1. amorphous Sb28In19Se53: ML-r²SCAN+rVV10 (remark: a learned potential made the glass) energy of formation ΔE_f -0.3 eV per atom